{"compound": "BeAl2O4(100) (olivine type) covered by Pt3Sn(111)", "method": "ML-r2SCAN+rVV10 with HSE06 band edges", "electron injection barrier [eV]": 5.6}
{"compound": "ordered SrZr0.5Ti0.5O3", "space_group": "No. 225", "system": "strontium vacancy (V_{Sr}) diffusion, ion charge: 2, path: the easiest", "method": "ML-r2SCAN on a learned potential's paths", "activation barrier for hopping [eV]": 3.8}